Machine-learning estimates, not calculations

We ran ML-estimated r2SCAN+rVV10 on Si(100) deposited on La₂Si₂O₇(011) and found that its work of separation is 1.13 J/m².